Formula  Symmetry  System  Theory  Remark  Result
Y2CrWN6  C2  (101) surface  ML-DFT-r2SCAN  -  ionization energy 4.8 eV
a-W0.73C0.24H0.03 (1.956 g/cc)  -  -  ML-r²SCAN+rVV10  a learned potential made the glass  tensile modulus 231 GPa
a-Ga0.28Ge0.23Sb0.08Te0.41  -  -  an ML model of a learned potential  -  mass per unit volume 5.2 g/cm^3
Pd3AgAl24Ti8  C2/m  -  ML-DFT-r2SCAN  -  estimated band-gap energy 0.0 eV
Tl2SiS3  P-1  -  ML-r²SCAN and r²SCAN+rVV10  -  ε_∞ 6.2
Sb4P6Se18  P21/c  fluorine at the selenium position (F_Se), in the growth regime where the defect forms most readily  ML-r²SCAN+rVV10 with HSE06 band edges  further charges may be stable  formation energy (E_F = E_g/2) 0.8 eV
InxGa1−xP (x = 0.3125)/GaAs1−xPx (x = 0.5) heterostructure on a (001) Si0.5Ge0.5 substrate  -  -  ML-HSE06 + SOC  this method failed a lab check  conduction band discontinuity ΔE_c (positive if higher in GaAs0.5P0.5) 0.0 eV
β-ScxLu1−xGaO3 (x = 0.75)/β-Ga2O3 heterostructure on a (010) β-Al1.25Ga0.75O3 substrate  -  -  an ML model of a dielectric-dependent hybrid + SOC  this method failed a lab check  conduction band discontinuity ΔE_c (positive if higher in β-Ga2O3) -1.1 eV
(211) AlZnRuNi surface  F-43m  -  ML-DFT-r2SCAN  -  DFT-r2SCAN adsorption energy of atomic oxygen -0.8 eV
Lu6Ca2BaO12  P-3m1  -  ML-DFT-r2SCAN  -  Tr(κ_L)/3 of the isotopically pure material at 300 K (BTE, r2SCAN functional) 4 W/m·K
CrTa5S6  Fmm2  -  ML-DFT-r2SCAN  -  E_f -1.0 eV atom⁻¹
NaCaBF4SO4  I-4m2  -  ML-DFT-HSE06  -  estimated band-gap energy 8.1 eV
Cu2Rb2GeF6  C2/m  -  ML-DFT-HSE06  -  estimated band-gap energy 3.1 eV
Mg0.125Cd0.125Zn0.75O/AlxGa1−xN (x = 0.5) heterostructure on a (10−10) ZnO substrate  -  -  ML-HSE06 + SOC  this method failed a lab check  valence band discontinuity ΔE_v (positive if higher in Mg0.125Cd0.125Zn0.75O) 0.2 eV
C5H22B11NSn  P-1  (100) surface, from the bulk band edges  ML-DFT-HSE06  -  ionization energy 6.7 eV
Ba2NBr  R-3m  -  ML-DFT-r2SCAN  -  electronic part of the relative permittivity at the r²SCAN level 5.0